Within ML-r²SCAN, LiEu₂CN₂Br₃ (space group Fd3̄m) is found to have an electron effective mass of 0.66 mₑ. C18H9BO3 (space group C2/c) was studied in ML-r²SCAN+rVV10, where its electron effective mass equals 5.0 mₑ. TiAg₂Li₂S₄ (space group I4̄2m) was studied in ML-r²SCAN, where its electron effective mass equals 2.27 mₑ. Within ML-r²SCAN, BaAs₂O₆ (space group C2/c) is found to have an electron effective mass of 0.52 mₑ.